Estimates, from a fitted model

For each compound: ML-estimated formation enthalpy [eV/atom]; ML-estimated thermal conductivity [W/(cm K)]; ML-estimated Knoop hardness [HV]; ML-estimated elastic modulus [GPa]
PdBi15: -0.02 0.092 59 34.3
MgHfNaF₇ (Cmcm): -3.8 0.0249 349 85
NdMgP₃Rh₃: -1.0 0.129 726 185
AuAs₂ (Pa3̄): -0.01 0.158 492 97
CsSb₃: -0.27 0.0089 128 17.4
KNaF₂: -3.0 0.054 47.5 55
Au₃Nb₂N₁₉: 0.55 0.0330 211 26.7
CeBaAs₆O₁₈: -1.9 0.0294 579 80